{"formula": "BaSr2Ga6O12", "sg": "No. 1", "xc": "ML-r2SCAN", "ε_∞": 3.20}